Estimates, from a fitted model

Columns: ML-estimated nanoindentation hardness [gigapascals]; ML-estimated thermal conductivity [W/(m K)]; ML-estimated formation enthalpy [eV atom⁻¹]; ML-estimated bulk modulus [GPa]; ML-estimated Debye temperature [kelvins]
NdMoC2 = 12.3, 12.9, -0.35, 173, 435
KFe3ReSO6 = 4.65, 3.42, -1.6, 75, 339
Sm2Ni7B3 = 8.9, 21.5, -0.49, 161, 422
V0.9465Re0.0535 = 3.51, 25.6, -0.06, 179, 392
CeHo2NbO7 = 9.1, 1.05, -3.7, 138, 415
YbSi2 = 4.46, 20.5, -0.55, 84, 355
Cmmm Ti2AlB2 = 12.9, 37.8, -0.8, 165, 820
SrLi2CdV2O8 = 4.71, 2.02, -2.5, 74, 400
Ni3O = 4.44, 24.2, -0.45, 184, 385
KGa2AgSe4 = 1.72, 0.78, -0.80, 29.6, 185
Ga2Se0.83Te2.17 = 2.64, 1.68, -0.60, 36.0, 207
Ca4Ge3Pt10 = 4.83, 13.9, -0.8, 141, 240
Hf0.46Zr0.54B2 = 19.3, 116, -1.1, 245, 804
PtFeNiCuIr = 3.25, 22.1, -0.13, 217, 295
LiCrS2O6 = 4.46, 2.87, -1.8, 37.6, 399
P6/mmm Zr0.13Ta0.87B2 = 26.3, 69, -0.73, 313, 675